Estimated by a model fitted to DFT

formula	theory	remark	W_sep [J m⁻²]
P63/mcm Zr5Ge3(0001) on P6422 TaSi2(0001)	ML-r²SCAN+rVV10	-	3.6
trigonal Ta2C(0001) with an α-Ti3SiC2(0001) overlayer	ML-r²SCAN+rVV10	-	6.1
orthorhombic Mo2C(111) with an orthorhombic ZrGe2(001) overlayer	ML-r²SCAN+rVV10	-	3.1
chalcopyrite-type CuPN2(101) with a hexagonal BeO(10-10) overlayer	ML-r²SCAN+rVV10	-	1.3
rhombohedral Zr3O(10-11) with a hexagonal WC(10-11) overlayer	ML-r²SCAN+rVV10	-	3.8
hexagonal SrP(10-10) with a cubic KMgF3(100) overlayer	ML-r²SCAN+rVV10	-	0.8
hexagonal Ti(0001) with a cubic V3Sn(100) overlayer	ML-r²SCAN+rVV10	-	4.2
cubic ZnAl2O4(110) with a rhombohedral Ni3Se2(10-11) overlayer	ML-r²SCAN+rVV10	this method failed a lab check: work of separation	0.9
cubic Ir3Ge7(100) with a cubic TiRu(100) overlayer	ML-r²SCAN+rVV10	-	4.1
fcc Ag(100) with a cubic LaNi2(110) overlayer	ML-r²SCAN+rVV10	-	2.3
Pm-3n V3Ge(100) on P-3m1 HfSe2(0001)	ML-r²SCAN+rVV10	this method failed a lab check: work of separation	1.4
P2/c ZnWO4(010) on P42/mnm ZnSb2O6(100)	ML-r²SCAN+rVV10	-	0.8